Calculated results with some random noise added

HfO₂ (hafnium dioxide) [Pca2₁], hafnium–oxygen divacancy / approximate HSE06 hybrid DFT (remark: the host may rearrange around v_Hf–v_O(0); v_Hf can rearrange into a lower defect) / binding energy (positive if they attract) (v_Hf(-2) + v_O(+2) → v_Hf–v_O(0)): 2.17 eV
4H-carborundum [P6₃mc], complex of substitutional S on the C site and F at an interstitial site / approximate HSE06 hybrid DFT / binding energy (positive if they attract) (Fermi level at mid-gap): 1.03 eV
diamond cubic elemental silicon, complex of a single vacancy and F at an interstitial site / approximate HSE06 hybrid DFT / binding energy (positive if they attract) (v_Si(-1) + F_i(+1) → v_Si–F_i(0)): 2.39 eV